Surrogate-model predictions

crystal, theory, remark, work of separation W_sep [J/m²]
CuGaSe2(101) with a PrCd(100) overlayer, ML-estimated r²SCAN+rVV10, this method failed a lab check: work of separation, 2.41
BaSrTi2O6(110) [perovskite (100)] with a CoGe2(111) overlayer, ML-estimated r²SCAN+rVV10, this method failed a lab check: work of separation, 1.4